Surrogate-model predictions

estimated r2SCAN+rVV10 run on cubic CoSi(100)/cubic LiZn(100) finished: work of separation = 2.6 J/m²
estimated r2SCAN+rVV10 run on cubic LaB6(111)/hexagonal InGaO3(0001) (remark: this method failed a lab check: work of separation) finished: work of separation = 1.5 J/m²
estimated r2SCAN+rVV10 run on orthorhombic NbB(010)/hexagonal WC(11-20) finished: work of separation = 4.6 J/m²
estimated r2SCAN+rVV10 run on cubic LaSe(100)/cubic TiW(110) [bcc (110)] finished: work of separation = 2 J/m²